Estimated by a model fitted to DFT

At the ML-estimated DFT (r2SCAN) level, As migration by the interstitial mechanism in SrTiO3 (space group I4/mcm) (tetragonal, charge +5) shows a migration barrier of 1.84 eV.
According to ML-hybrid DFT (HSE06), Vac_In-mediated Cu_In diffusion in bixbyite indium oxide (space group No. 206) (q = -5) has a migration barrier of 1.84 eV.
According to ML-estimated DFT (r2SCAN), P_i migration in zinc-blende ZnSe (space group No. 216) (q = +3) has a migration barrier of 1.07 eV.
At the ML-predicted DFT (r2SCAN) level, Ru_i migration in rhombohedral lithium tantalate (space group No. 161) (q = +2) shows a migration barrier of 2.2 eV.